formula & symmetry & functional & bulk modulus [GPa] \\
\hline
intermetallic Zr3Ru8Mn5 & Pm-3m & ML-r2SCAN meta-GGA & 197 \\
Y3InS6 & Ia-3 & ML-r2SCAN meta-GGA & 70 \\
scandium titanium tin nitride ScTiSnN & P-3m1 & ML-r2SCAN meta-GGA & 135 \\
Bi6LiNaPbZr & R3m & ML-r²SCAN+rVV10 & 34.8 \\
hafnium manganese aluminum nitride Hf5Mn2Al6N12 & I-4 & ML-r2SCAN meta-GGA & 201 \\
Ca2Cs2O12RhSb3 & P-4 & ML-r2SCAN meta-GGA & 83 \\
Be5Tl4Cd5Sn2Se16 & C2/c & ML-r²SCAN+rVV10 & 39.7 \\
intermetallic PrUCo4Cu8 & R-3 & ML-r2SCAN meta-GGA & 130 \\
intermetallic MgNiAu2 & P4/mmm & ML-r2SCAN meta-GGA & 136 \\
Ag3Hg6ZnAl2As12 & I-42m & ML-r2SCAN meta-GGA & 58 \\
barium cerium uranium sulfide Ba2CeUS6 & P21/c & ML-r²SCAN+rVV10 & 57 \\
strontium titanium nickel antimonide Sr3Ti5NiSb4 & P4/nmm & ML-r²SCAN+rVV10 & 61 \\
ScZr2NbC4 & P2/m & ML-r2SCAN meta-GGA & 234 \\
Zr8Tc & R32 & ML-GGA-PBEsol & 104 \\
SeSiTh & I4/mmm & ML-r2SCAN meta-GGA & 98 \\
GeO15Rb2Si6 & P-1 & ML-r2SCAN meta-GGA & 55 \\